Values estimated by a neural network for materials that may not exist (not calculations):

When W3Ga3Mg2 (P321) is calculated with ML-r²SCAN, the Re ε_r at 633 nm wavelength is 10.6.
We ran ML-r²SCAN on HfPd5Ir6 (Immm) and found that its Re ε_r at 633 nm wavelength is -19.7.
We ran ML-r²SCAN on Y2Mn6Co3NiPt6 (Immm) and found that its Re ε_r at 633 nm wavelength is 0.6.
We ran ML-r²SCAN on TaV2Ge6 (C222) and found that its Re ε_r at 633 nm wavelength is 13.8.
We ran ML-r²SCAN on NbRh4Ir (Cmmm) and found that its Re ε_r at 633 nm wavelength is -11.2.
We ran ML-r²SCAN on Ta3Sc3B4 (Amm2) and found that its Re ε_r at 633 nm wavelength is 3.5.
When Pd4GaGeC2 (P-6m2) is calculated with ML-r²SCAN, the Re ε_r at 633 nm wavelength is -0.5.
When La2Ag2Ga (P4/mbm) is calculated with ML-r²SCAN, the Re ε_r at 633 nm wavelength is -4.8.
We ran ML-r²SCAN on CaSc5Al (P4/mmm) and found that its Re ε_r at 633 nm wavelength is -5.2.
We ran ML-r²SCAN on LaAgBi2 (P4/nmm) and found that its Re ε_r at 633 nm wavelength is 8.6.
When SrMgZn3Cu11Pt (Imm2) is calculated with ML-r²SCAN, the Re ε_r at 633 nm wavelength is -14.3.
When Hf2NiAuCu2Ga2 (P-4m2) is calculated with ML-r²SCAN, the Re ε_r at 633 nm wavelength is 1.6.